A fitted model's guesses for possibly hypothetical materials (not simulated directly).

With ML-r²SCAN+rVV10 with HSE06 band edges, we obtain for P63/mmc Ti3Al(10-10) on R-3 MgPdF6(01-12) (remark: this method failed a lab check) an n-SBH of 0.96 eV.

Calculations on VB(010) on top of AcCl3(10-10) with ML-r²SCAN+rVV10 with HSE06 band edges (remark: this method failed a lab check) yield an n-SBH of 1.37 eV.

Calculations on Pm-3m Ni3Ge(110) on Pnma CaZrO3(010) with ML-r²SCAN+rVV10 with HSE06 band edges (remark: this method failed a lab check) yield an n-SBH of 2.34 eV.

With ML-r²SCAN+rVV10 with HSE06 band edges, we obtain for Al(100) on top of Lu2SiO5(11-1) (remark: this method failed a lab check) an n-SBH of 1.71 eV.

Calculations on Im-3m Ta(100) on Cc Cu2SiSe3(010) with ML-r²SCAN+rVV10 with HSE06 band edges (remark: this method failed a lab check) yield an n-SBH of 0.61 eV.

With ML-r²SCAN+rVV10 with HSE06 band edges, we obtain for Pd5B2(100) on top of Bi2Te2Se(0001) (remark: this method failed a lab check) an n-SBH of -0.66 eV.

Calculations on Im-3m Ta(110) on P-6m2 GaSe(0001) with ML-r²SCAN+rVV10 with HSE06 band edges (remark: this method failed a lab check) yield an n-SBH of 1.29 eV.

With ML-r²SCAN+rVV10 with HSE06 band edges, we obtain for Ti3Al(0001) on top of InSb(110) (remark: this method failed a lab check) an n-SBH of -0.31 eV.

Calculations on Cu(111) on top of MoO3(100) with ML-r²SCAN+rVV10 with HSE06 band edges (remark: this method failed a lab check) yield an n-SBH of 0.25 eV.

Calculations on Al(110) on top of BiSe2(100) with ML-r²SCAN+rVV10 with HSE06 band edges (remark: this method failed a lab check) yield an n-SBH of 0.35 eV.

Calculations on hexagonal Co(10-10) on top of Lu2WO6(001) with ML-r²SCAN+rVV10 with HSE06 band edges (remark: this method failed a lab check) yield an n-SBH of 1.02 eV.

With ML-r²SCAN+rVV10 with HSE06 band edges, we obtain for TiN(100) on top of SrMg2As2(10-11), fit 4 (remark: this method failed a lab check) an n-SBH of 0.60 eV.

Calculations on Ag(110) on top of MgAl2Se4(0001) with ML-r²SCAN+rVV10 with HSE06 band edges (remark: this method failed a lab check) yield an n-SBH of 0.18 eV.

Calculations on Hf2Si(101) on top of ZnSiO3(110), fit 3 with ML-r²SCAN+rVV10 with HSE06 band edges (remark: this method failed a lab check) yield an n-SBH of 1.51 eV.

Calculations on Co2FeGa(111) on top of TeO2(101) with ML-r²SCAN+rVV10 with HSE06 band edges (remark: this method failed a lab check) yield an n-SBH of 1.67 eV.

With ML-r²SCAN+rVV10 with HSE06 band edges, we obtain for Im-3m Na(100) on P63/mmc LiO(10-10), fit 3 (remark: this method failed a lab check) an n-SBH of 1.62 eV.

With ML-r²SCAN+rVV10 with HSE06 band edges, we obtain for I4/mcm Zr2Ni(110) on P-6m2 InSe(0001) (remark: this method failed a lab check) an n-SBH of 0.74 eV.

Calculations on NdGa2(0001) on top of TlI(010) with ML-r²SCAN+rVV10 with HSE06 band edges (remark: this method failed a lab check; 4f levels left out) yield an n-SBH of 0.42 eV.

Calculations on ScGe2(010) on top of CaZn2P2(0001) with ML-r²SCAN+rVV10 with HSE06 band edges (remark: this method failed a lab check) yield an n-SBH of 0.78 eV.

Calculations on Pt6Si5(001) on top of MgSiN2(120) with ML-r²SCAN+rVV10 with HSE06 band edges (remark: this method failed a lab check) yield an n-SBH of 3.05 eV.

With ML-r²SCAN+rVV10 with HSE06 band edges, we obtain for Co2FeGa(100) on top of PbBrF(001) (remark: this method failed a lab check) an n-SBH of 0.31 eV.

With ML-r²SCAN+rVV10 with HSE06 band edges, we obtain for Im-3m Ta(110) on F-43m GaAs(110) (remark: this method failed a lab check) an n-SBH of 0.46 eV.

With ML-r²SCAN+rVV10 with HSE06 band edges, we obtain for Pt2B(0001) on top of CdZnTe2(100) [zincblende (110)] (remark: this method failed a lab check) an n-SBH of 0.64 eV.

Calculations on TiH2(101) on top of TeO2(100) with ML-r²SCAN+rVV10 with HSE06 band edges (remark: this method failed a lab check) yield an n-SBH of 1.58 eV.